compound, symmetry, functional, remark, result
tetragonal MoV5W4(101) slab, No. 123, ML-RPBE, -, RPBE adsorption energy of OH -1.53 eV
monoclinic BiKNiO6Te, No. 7, ML-r2SCAN, -, effective mass of electrons 1.11 m_e
SiBZrOx glass (Si:B:Zr = 55:24:21), -, ML-r2SCAN, a learned potential made the glass, static relative permittivity 5.82
BaMgF4 (010) (Cmc21) on TeO3 (12-32) (R-3c), -, ML-r2SCAN+rVV10 with HSE06 band edges, -, valence band step from TeO3 to BaMgF4 -0.49 eV